Properties predicted by machine learning for materials that may not exist.

We ran ML-DFT (r2SCAN) on the a-SiO₂/a-HfO₂ heterostructure with a ternary oxide interlayer of 50 cation% Ho and 50 cation% W (remark: a learned potential made the glass; this method failed a lab check; the HfO2 is largely crystalline) and found that its threshold voltage shift ΔVth is -0.187 V.
We ran ML-DFT (r2SCAN) on the a-SiO₂/a-HfO₂ heterostructure with a ternary oxide interlayer of 75 cation% Ba and 25 cation% Tl (remark: a learned potential made the glass; this method failed a lab check; the HfO2 is largely crystalline) and found that its threshold voltage shift ΔVth is -1.325 V.
We ran ML-DFT (r2SCAN) on the a-SiO₂/a-HfO₂ heterostructure with a ternary oxide interlayer of 50 cation% Hg and 50 cation% Ta (remark: a learned potential made the glass; this method failed a lab check; the HfO2 is largely crystalline) and found that its threshold voltage shift ΔVth is -0.603 V.
When amorphous SiO2/HfO2 with an oxide layer of Te is calculated with ML-DFT (r2SCAN) (remark: a learned potential made the glass; this method failed a lab check; the HfO2 is largely crystalline), the threshold voltage shift ΔVth is -0.913 V.
We ran ML-DFT (r2SCAN) on the a-SiO₂/a-HfO₂ heterostructure with a ternary oxide interlayer of 75 cation% Tb and 25 cation% In (remark: a learned potential made the glass; this method failed a lab check; the HfO2 is largely crystalline) and found that its threshold voltage shift ΔVth is -0.342 V.
When the a-SiO₂/a-HfO₂ heterostructure with a ternary oxide interlayer of 75 cation% Ac and 25 cation% Th is calculated with ML-DFT (r2SCAN) (remark: a learned potential made the glass; this method failed a lab check; the HfO2 is largely crystalline), the threshold voltage shift ΔVth is -0.552 V.
We ran ML-DFT (r2SCAN) on the a-SiO₂/a-HfO₂ heterostructure with a ternary oxide interlayer of 75 cation% Ga and 25 cation% Ti (remark: a learned potential made the glass; this method failed a lab check; the HfO2 is largely crystalline) and found that its threshold voltage shift ΔVth is 0.108 V.
When the a-SiO₂/a-HfO₂ heterostructure with a ternary oxide interlayer of 50 cation% Ta and 50 cation% V is calculated with ML-DFT (r2SCAN) (remark: a learned potential made the glass; this method failed a lab check; the HfO2 is largely crystalline), the threshold voltage shift ΔVth is -0.288 V.
We ran ML-DFT (r2SCAN) on amorphous SiO₂/HfO₂ with a dipole layer of Sc oxide (10.9×10¹⁴ cations/cm²) (remark: a learned potential made the glass; this method failed a lab check; the HfO2 is largely crystalline) and found that its threshold voltage shift ΔVth is -0.118 V.
We ran ML-DFT (r2SCAN) on the a-SiO₂/a-HfO₂ heterostructure with a ternary oxide interlayer of 75 cation% Sc and 25 cation% Nb (remark: a learned potential made the glass; this method failed a lab check; the HfO2 is largely crystalline) and found that its threshold voltage shift ΔVth is -0.095 V.
When the a-SiO₂/a-HfO₂ heterostructure with a ternary oxide interlayer of 50 cation% Sr and 50 cation% Na is calculated with ML-DFT (r2SCAN) (remark: a learned potential made the glass; this method failed a lab check; the HfO2 is largely crystalline), the threshold voltage shift ΔVth is -1.416 V.
We ran ML-DFT (r2SCAN) on the a-SiO₂/a-HfO₂ heterostructure with a ternary oxide interlayer of 75 cation% Al and 25 cation% U (remark: a learned potential made the glass; this method failed a lab check; the HfO2 is largely crystalline) and found that its threshold voltage shift ΔVth is 0.090 V.